Estimates, from a fitted model

Columns: ML-estimated formation enthalpy [eV/atom]; ML-estimated highest phonon frequency [wavenumbers]; ML-estimated coefficient of thermal conductivity [W/(m K)]; ML-estimated mean atomic volume [Å³]; ML-estimated polycrystalline shear modulus [GPa]
KClO2F2 | -1.07 917 0.86 16.98 6.5
Ga4GeO4 | -1.73 673 5.0 15.44 44
praseodymium orthotantalate (P2/c, No. 13) | -3.52 799 2.82 13.34 71
SrLiN (Pnma) | -0.60 609 3.22 17.19 30
TlAsH6 | 0.20 2080 1.46 13.90 7.5
Rb3Ge2I9 | -0.94 200 0.383 42.5 5.7
MgH2Br2O | -1.49 2175 1.45 17.50 13
K4MnO3 | -1.57 508 1.94 20.2 15